Approximate values from a learned model for known or invented materials (not calculations):

ML-DFT (r2SCAN) run on LiYMgUN4 in I-4 (remark: without LO-TO splitting) finished: highest optical phonon frequency at Γ = 684 cm-1
ML-DFT (r2SCAN) run on Ni8CSe7O24 in P-1 (remark: without LO-TO splitting) finished: highest optical phonon frequency at Γ = 1173 cm-1
ML-DFT (r2SCAN) run on Al2O(TeO3)2 in P-3m1 (remark: without LO-TO splitting) finished: highest optical phonon frequency at Γ = 966 cm-1
ML-r2SCANh run on Dy3Sc2Pa3O15 (dysprosium scandium protactinium oxide) in I2_12_12_1 (remark: without LO-TO splitting) finished: highest optical phonon frequency at Γ = 694 cm-1
ML-r2SCAN+D4 run on YSbCl3 in P-3 (remark: without LO-TO splitting) finished: highest optical phonon frequency at Γ = 293 cm-1
ML-DFT (r2SCAN) run on RbBrCl4 in Immm (remark: without LO-TO splitting) finished: highest optical phonon frequency at Γ = 322 cm-1
ML-DFT (r2SCAN) run on Ta2Ru2Pt2CN in P63mc (remark: without LO-TO splitting) finished: highest optical phonon frequency at Γ = 839 cm-1
ML-hybrid DFT (HSE06) run on Sn3Te4PdO16 in P-3 (remark: without LO-TO splitting) finished: highest optical phonon frequency at Γ = 800 cm-1